Properties predicted by machine learning (not simulated directly):

Calculations on C13H21BrMgO in P-1 with ML-r²SCAN+rVV10 shifted to the HSE06 gap yield a threshold energy for direct absorption of 10 per micrometer of 5.56 eV.
With ML-r²SCAN+rVV10 shifted to the HSE06 gap, we obtain for triclinic Sr2LaGaSe5 in P-1 a threshold energy for direct absorption of 10 per micrometer of 3.51 eV.
With ML-r²SCAN shifted to the HSE06 gap, we obtain for monoclinic MgAlGeO5 in C2/c a threshold energy for direct absorption of 10 per micrometer of 4.32 eV.
With ML-r²SCAN+U shifted to the HSE06 gap, we obtain for monoclinic CaMn2Gd4O11 in Cc a threshold energy for direct absorption of 10 per micrometer of 3.82 eV.
Calculations on cubic Tl2TiCl6 in Fm-3m with ML-r²SCAN+rVV10 shifted to the HSE06 gap yield a threshold energy for direct absorption of 10 per micrometer of 3.47 eV.
Calculations on rhombohedral TlInRh2Br12 in R-3 with ML-r²SCAN+rVV10 shifted to the HSE06 gap yield a threshold energy for direct absorption of 10 per micrometer of 2.35 eV.
With ML-r²SCAN shifted to the HSE06 gap, we obtain for orthorhombic YNbIr2Sb2 in Pmn21 a threshold energy for direct absorption of 10 per micrometer of 2.12 eV.
Calculations on orthorhombic PbZnF4 in Pnma with ML-r²SCAN shifted to the HSE06 gap with spin–orbit coupling yield a threshold energy for direct absorption of 10 per micrometer of 5.93 eV.
With ML-r²SCAN shifted to the HSE06 gap, we obtain for monoclinic Pb2(BrO3)(PO4) in P21/c a threshold energy for direct absorption of 10 per micrometer of 4.67 eV.
With ML-r²SCAN shifted to the HSE06 gap, we obtain for orthorhombic BaTiGaSnO6 in F222 a threshold energy for direct absorption of 10 per micrometer of 2.42 eV.
Calculations on monoclinic RaTm6Ge7O24 in P21/m with ML-r²SCAN shifted to the HSE06 gap yield a threshold energy for direct absorption of 10 per micrometer of 6.64 eV.
With ML-r²SCAN+U shifted to the HSE06 gap, we obtain for brownmillerite Sr2Mn2O5 in Ima2 a threshold energy for direct absorption of 10 per micrometer of 2.66 eV.
With ML-r²SCAN shifted to the HSE06 gap, we obtain for orthorhombic Mg2CuUSe5 in Cmc21 a threshold energy for direct absorption of 10 per micrometer of 1.56 eV.
With ML-r²SCAN+rVV10 shifted to the HSE06 gap, we obtain for K6Cl5F in C2/m a threshold energy for direct absorption of 10 per micrometer of 7.46 eV.
With ML-r²SCAN+rVV10 shifted to the HSE06 gap, we obtain for monoclinic TiH16C7N2O6 in P21/c a threshold energy for direct absorption of 10 per micrometer of 5.13 eV.
With ML-r²SCAN+rVV10 shifted to the HSE06 gap, we obtain for monoclinic Ca4Y2Al4Se8S5 in C2/c a threshold energy for direct absorption of 10 per micrometer of 4.07 eV.
Calculations on tetragonal Sr2Fe2MoF11 in P4/m with ML-r²SCAN+U shifted to the HSE06 gap yield a threshold energy for direct absorption of 10 per micrometer of 5.58 eV.
With ML-r²SCAN shifted to the HSE06 gap, we obtain for Cs6PS5I in P21 a threshold energy for direct absorption of 10 per micrometer of 4.22 eV.
Calculations on orthorhombic Ag2MgGeS4 in Pmn21 with ML-r²SCAN shifted to the HSE06 gap yield a threshold energy for direct absorption of 10 per micrometer of 3.42 eV.
With ML-r²SCAN+U shifted to the HSE06 gap, we obtain for orthorhombic La2ZnTeO6 in Pnma a threshold energy for direct absorption of 10 per micrometer of 3.98 eV.
With ML-r²SCAN+rVV10 shifted to the HSE06 gap, we obtain for orthorhombic Ba6Y7Sc3Te6Se15 in Cmc21 a threshold energy for direct absorption of 10 per micrometer of 2.88 eV.
Calculations on orthorhombic BiCuSe2 in Pnma with ML-r²SCAN shifted to the HSE06 gap yield a threshold energy for direct absorption of 10 per micrometer of 1.68 eV.
With ML-r²SCAN+rVV10 shifted to the HSE06 gap, we obtain for MgMnTe2 in I-42d a threshold energy for direct absorption of 10 per micrometer of 3.60 eV.
With ML-r²SCAN shifted to the HSE06 gap, we obtain for monoclinic Y5O4(SeO3)2Cl3 in C2/m a threshold energy for direct absorption of 10 per micrometer of 6.01 eV.